Approximate values: calculated results with some random noise added.

For InSb(110) [F-43m] on top of ZrGeTe4(010) [Cmc2_1], the conduction-band edge of InSb above that of ZrGeTe4 at the approximate r²SCAN+rVV10 with HSE06 band edges level of theory is about -0.48 eV.
Density functional theory with approximate r²SCAN puts the strongest segregation energy for Ba in hcp Co at 600 K at about -1.29 eV.
With exchange and correlation described by approximate PBE0, the (+/0) CTL above the VBM for the Hf_Al-La_Al associate in alpha-alumina (R-3c) is about 7.1 eV.
Method: approximate r²SCAN+rVV10 with HSE06 band edges; property: valence-band edge of Sr3Sn2O7 above that of AlAs; structure: Sr3Sn2O7(100) [Cmcm] on top of AlAs(100) [F-43m]; value: about -2.7 eV.
Entry for Al on Zr's site next to Si on Hf's site in HfZrO4 (Pc, an ordered alloy) (remark: the host may rearrange around Al_Zr–Si_Hf(+1)): approximate PBE0 (+/0) CTL above the VBM = 1.12 eV.
